Estimates for ideal, clean interfaces

ML-predicted r²SCAN+rVV10 run on hexagonal AuSn(10-11) grown on tetragonal NiF2(100) (remark: this method failed a lab check: work of separation) finished: interfacial work of separation = 0.52 J/m²